README: all listed values are machine-learned estimates of what the stated method would give and should not be cited as calculations or measurements. Some random noise has been added.

Question: For the Sb_O substitutional defect and Ba occupying one Ge site side by side in GeO2 (P42/mnm), what is the binding energy (neutral pair relative to its separate neutral parts, positive if bound) in ML-estimated HSE06? Answer: about 4.55 eV.
We consider As occupying one Si site and substitutional N on the Ge site side by side in SiGe, ordered as zinc blende (the real alloy is random), for which the ML-estimated HSE06 pair binding energy (neutral charge states, negative if unbound) is 2.0 eV.
ML-estimated HSE06 pair stabilization energy (energy saved by combining two neutral defects into a neutral complex) for the nearest-neighbour configuration of an adsorbed Al atom and the W_Mo substitutional defect in monolayer MoS2: 1.54 eV.
The predicted defect binding energy (pair and separate parts all uncharged, positive means bound) for the nearest-neighbour pair of substitutional N on the Se site and the F adatom in monolayer MoSe2, using ML-estimated HSE06, is 1.73 eV.
Question: For one Cl atom in an interstitial position at the boundary between Si3Ge(001) and a film of amorphous Al2O3 (remark: an idealized interface; a learned potential made the glass), what is the segregation energy (negative when the best interface site is more stable than a site inside the semiconductor) in ML-estimated r2SCAN? Answer: -3.0 eV.
We report the ML-estimated HSE06 pair binding strength (energy by which the neutral pair lies below its separate neutral constituents) for the nearest-neighbour configuration of Bi substituting for Mo and an extra Mo atom between lattice sites in bulk 2H-MoS2 as 1.8 eV.
For N on the Si sublattice at the plane of contact between amorphous SnO2 and Si(001) (remark: an idealized interface; a learned potential made the glass), the dopant segregation energy (best interface site relative to the semiconductor interior, negative if the interface is preferred) expected from ML-estimated r2SCAN is -2.1 eV.
Evaluating the interstitial trapping energy for the Ta interstitial attached to a complex of one vacancy and two C on adjoining lattice sites in Ge (remark: all defects neutral) with ML-estimated HSE06 gives 5.44 eV.
At the ML-estimated HSE06 level, the trap binding energy (last interstitial only, all species neutral, positive if trapped) for an extra Fe atom between lattice sites attached to the vacancy-centred Al2V cluster in Ge is 2.37 eV.
Modelling a pair of adjacent defects in AlN (P63mc) comprising Sb substituting for Al and B at a site normally held by Al with ML-estimated HSE06, one finds that the pair stabilization energy (energy saved by combining two neutral defects into a neutral complex) is 1.4 eV.
Estimated defect-pair binding energy (all species neutral, positive for attraction) for Mg occupying one Ge site immediately neighbouring a single Sc atom replacing Ge in SiGe, ordered as zinc blende (the real alloy is random) (ML-estimated HSE06): 0.8 eV.
What does ML-estimated HSE06 give for the pair stabilization energy (energy saved by combining two neutral defects into a neutral complex) of the nearest-neighbour pair of C on the Ti sublattice and the Ru-on-Sr substitution in SrTiO3? 1.4 eV.
For reference, the ML-estimated r2SCAN segregation energy (energy change on moving the dopant from inside the semiconductor to its most stable interface site) for one B atom in an interstitial position sitting between the amorphous TiO2 film and the Si(001) surface (remark: an idealized interface; a learned potential made the glass) is -2.3 eV.
